Estimates, from a fitted model

Columns: ML-estimated highest phonon frequency [cm⁻¹]; ML-estimated shear modulus [GPa]; ML-estimated Debye temperature [kelvin]; ML-estimated atomic volume [Å³]
Cs2NiO4V = 859 18.7 230 19.31
SeAu3H3N7C7 = 3354 6.8 170 15.37
HMn2O5P = 2327 37.9 450 11.15
NbGaFe2O6 = 767 63 480 10.73
OP2Se5Sr2 = 744 15.9 200 25.2
Hf0.008Ti0.992SiS4 (No. 141) = 602 30.2 370 20.1
K3Mn7 = 289 13.3 220 25.2
O8SeV2 (No. 62) = 1072 33.1 410 12.73
CaAl2P2 = 436 47.2 470 21.2
H6NSe5TaZn = 2373 9.3 190 17.64
BAlTe3 = 786 15.0 190 28.0
Bi2HLiO3 = 1511 19.2 210 14.69
Ca2CdGe2O7 = 821 22.1 320 13.94
Ba2Fe0.2Ca0.8TeO6 = 748 66 410 14.56
BrCl3CsPd = 374 5.0 120 31.7
I9K3V2 = 241 6.1 110 38.6
Cs2PdN2 = 1118 10.7 150 26.3
ITa = 196 15.6 130 27.8
Mn3Sn2Te6 = 200 15.5 150 28.6
Br10Cu2PdSi = 464 6.1 130 29.4